- La4Cd4S5O5 (space group P-1): ML-r2SCAN (remark: without LO-TO splitting) maximum zone-center phonon frequency (no LO-TO splitting) 497 1/cm
- TiF3 (space group Cmmm, orthorhombic): ML-r2SCAN+U (remark: without LO-TO splitting) maximum zone-center phonon frequency (no LO-TO splitting) 607 1/cm
- Sc3Ge2AcTe8 (space group Cm, monoclinic): ML-r2SCAN+rVV10 (remark: without LO-TO splitting) maximum zone-center phonon frequency (no LO-TO splitting) 235 1/cm
- Ca(BrO2)2 (space group R3, rhombohedral): ML-r2SCAN+rVV10 (remark: without LO-TO splitting) maximum zone-center phonon frequency (no LO-TO splitting) 757 1/cm
- ordered Ba0.75Ca0.25Se (space group P2/c, monoclinic): ML-r2SCAN+rVV10 (remark: without LO-TO splitting) maximum zone-center phonon frequency (no LO-TO splitting) 180 1/cm
- CdSn5Sb2TeSe2 (space group Pm, monoclinic): ML-r2SCAN+rVV10 (remark: without LO-TO splitting) maximum zone-center phonon frequency (no LO-TO splitting) 166 1/cm
- NiW2O7 (space group C2/c, monoclinic): ML-r2SCAN+U (remark: without LO-TO splitting) maximum zone-center phonon frequency (no LO-TO splitting) 962 1/cm
- CaZnSi2N4 (space group I-4): ML-r2SCAN (remark: without LO-TO splitting) maximum zone-center phonon frequency (no LO-TO splitting) 931 1/cm
- Mg2V6In2NiO16 (space group Cmcm, orthorhombic): ML-r2SCAN+U (remark: without LO-TO splitting) maximum zone-center phonon frequency (no LO-TO splitting) 771 1/cm
- Lu2Ho2GaFe3O12 (space group P-1): ML-HSE06 (remark: without LO-TO splitting) maximum zone-center phonon frequency (no LO-TO splitting) 696 1/cm
- Rb3BS3 (space group P2_1/c, monoclinic): ML-r2SCAN+rVV10 (remark: without LO-TO splitting) maximum zone-center phonon frequency (no LO-TO splitting) 816 1/cm
- Ag2TaV2S6 (space group P-1, triclinic): ML-r2SCAN (remark: without LO-TO splitting) maximum zone-center phonon frequency (no LO-TO splitting) 383 1/cm
- Fr(NH3)NH2 (space group Pm, monoclinic): ML-r2SCAN (remark: without LO-TO splitting) maximum zone-center phonon frequency (no LO-TO splitting) 3485 1/cm
- Pd2Bi5 (space group C2/c, monoclinic): ML-r2SCAN (remark: without LO-TO splitting) maximum zone-center phonon frequency (no LO-TO splitting) 155 1/cm
- FeTe (space group P4/nmm, tetragonal): ML-r2SCAN+rVV10 (remark: without LO-TO splitting) maximum zone-center phonon frequency (no LO-TO splitting) 241 1/cm
- CsV5Te8 (space group P21): ML-r2SCAN (remark: without LO-TO splitting) maximum zone-center phonon frequency (no LO-TO splitting) 262 1/cm
- Pb2FePoO6 (space group C2/m, monoclinic): ML-HSE06 (remark: without LO-TO splitting) maximum zone-center phonon frequency (no LO-TO splitting) 617 1/cm
- FeP3O9 (space group P2_12_12_1, orthorhombic): ML-r2SCAN+U (remark: without LO-TO splitting) maximum zone-center phonon frequency (no LO-TO splitting) 1336 1/cm
- Ba3InS4F (space group I4/mcm, tetragonal): ML-r2SCAN+rVV10 (remark: without LO-TO splitting) maximum zone-center phonon frequency (no LO-TO splitting) 377 1/cm
- Al4Bi9Ir3 (space group I4/mmm): ML-r2SCAN (remark: without LO-TO splitting) maximum zone-center phonon frequency (no LO-TO splitting) 339 1/cm
- Sc2SC (space group P1, triclinic): ML-r2SCAN (remark: without LO-TO splitting) maximum zone-center phonon frequency (no LO-TO splitting) 625 1/cm
- Ca2RuO5 (space group Pna2_1, orthorhombic): ML-r2SCAN (remark: without LO-TO splitting) maximum zone-center phonon frequency (no LO-TO splitting) 785 1/cm
- PtTmS (space group Cm, monoclinic): ML-r2SCAN (remark: without LO-TO splitting) maximum zone-center phonon frequency (no LO-TO splitting) 310 1/cm
- Rb2Na3ZnCrH10 (space group Cm): ML-r2SCAN (remark: without LO-TO splitting) maximum zone-center phonon frequency (no LO-TO splitting) 1741 1/cm
- Mn3CdS4 (space group Pm-3m, cubic): ML-r2SCAN+rVV10 (remark: without LO-TO splitting) maximum zone-center phonon frequency (no LO-TO splitting) 240 1/cm
- Nd3AlSe6 (space group Cmc2_1, orthorhombic): ML-HSEsol (remark: without LO-TO splitting) maximum zone-center phonon frequency (no LO-TO splitting) 372 1/cm
- LiYGe2O6 (space group C2/c, monoclinic): ML-r2SCAN (remark: without LO-TO splitting) maximum zone-center phonon frequency (no LO-TO splitting) 884 1/cm
- BaLaAgSe3 (space group Cmcm, orthorhombic): ML-r2SCAN+rVV10 (remark: without LO-TO splitting) maximum zone-center phonon frequency (no LO-TO splitting) 175 1/cm
- YGePSe2S4 (space group Pmmn, orthorhombic): ML-r2SCAN+rVV10 (remark: without LO-TO splitting) maximum zone-center phonon frequency (no LO-TO splitting) 573 1/cm
- SrGa2Te4 (space group Cccm, orthorhombic): ML-r2SCAN (remark: without LO-TO splitting) maximum zone-center phonon frequency (no LO-TO splitting) 234 1/cm
- SmSiO3F (space group P-62c, hexagonal): ML-r2SCAN (remark: without LO-TO splitting) maximum zone-center phonon frequency (no LO-TO splitting) 1056 1/cm
- Ga2ZrO5 (space group P4/mmm, tetragonal): ML-HSE06 (remark: without LO-TO splitting) maximum zone-center phonon frequency (no LO-TO splitting) 814 1/cm